Learned estimates of DFT results (not first-principles results):

- HfNiWNF7 in R-3: ML-HSE06 estimated electronic band gap 2.10 eV